formula & space group & system & functional & remark & result \\
\hline
Fr2LiTl2ZnFeF12 & No. 35 & (111) facet, from the bulk band edges & ML-r2SCAN meta-GGA & - & ionization potential 6.31 eV \\
YGaO3/Sr0.5Ca0.5TiO3 on YInO3(001) & - & - & an ML model of a dielectric-dependent hybrid+SOC & this method failed a lab check & valence band offset ΔEv (positive if lower in Sr0.5Ca0.5TiO3) -0.29 eV \\
La4C2Se & No. 166 & - & ML-r2SCAN+rVV10 & - & estimated electronic band gap 0.00 eV \\
TiNb5Fe6Ge6 & No. 193 & - & ML-r2SCAN+rVV10 & - & shear modulus 92 GPa \\